Machine-learning estimates for possibly hypothetical materials (not first-principles results).

At the ML-r2SCAN meta-GGA level, a-Zn0.45Se0.39As0.16 (remark: a learned potential made the glass) shows a static dielectric constant of 13.1.

At the ML-r2SCAN meta-GGA level, SiMnP (R-3m, No. 166) shows a heat of formation of -0.20 eV atom⁻¹.

According to ML-r2SCAN+rVV10, a-In0.61Si0.17Ge0.15Zn0.07O1.62 (remark: a learned potential made the glass) has a density ρ of 5.68 g/cm³.

At the ML model of a dielectric-dependent hybrid+SOC level, β-Al0.75Ga1.25O3/β-Al1.5Ga0.5O3 on β-Al0.5Ga1.5O3(001) (remark: this method failed a lab check) shows a valence-band edge of β-Al0.75Ga1.25O3 above that of β-Al1.5Ga0.5O3 of 0.23 eV.

According to ML-DFT (PBEsol), ScO3(111) surface (Pm-3m, No. 221) has a surface energy γ of 0.43 J m⁻².

According to ML-r2SCAN meta-GGA, the interchange of one Pd atom and one Tl atom in Pd2TlS3 (P-3m1, No. 164) (charge: 0) has an energy cost of swapping two nearby atoms of 2.45 eV.

At the ML-r2SCAN with hybrid band edges level, Al0.5Si0.5O1.07N0.46 deposited on GaN (remark: a learned potential made the glass; this method failed a lab check) shows a conduction-band edge of Al0.5Si0.5O1.07N0.46 above that of GaN of 2.92 eV.

At the ML-r2SCAN meta-GGA level, Fe3Zn3Sr13KO21(310) surface (C2221, No. 20) (from the bulk band edges) shows an ionisation energy of 3.55 eV.

According to ML-r2SCAN+rVV10, a-Nb0.52Te0.34Co0.14 (remark: a learned potential made the glass) has a formation energy of -0.14 eV atom⁻¹.

At the ML model of a dielectric-dependent hybrid+SOC level, β-AlIn0.25Ga0.75O3/β-In0.25Ga1.75O3 on a (−201) β-Al0.75In0.25GaO3 substrate (remark: this method failed a lab check) shows a conduction-band edge of β-In0.25Ga1.75O3 above that of β-AlIn0.25Ga0.75O3 of -0.65 eV.

According to ML-HSE06+SOC, Al0.1875Ga0.8125Sb/In0.375Al0.625As on a (001) InP substrate (remark: this method failed a lab check) has a conduction-band edge of In0.375Al0.625As above that of Al0.1875Ga0.8125Sb of -0.25 eV.

According to ML-r2SCAN meta-GGA, ZrPdO3(51-2) surface (C2, No. 5) (from the bulk band edges) has an ionisation energy of 5.54 eV.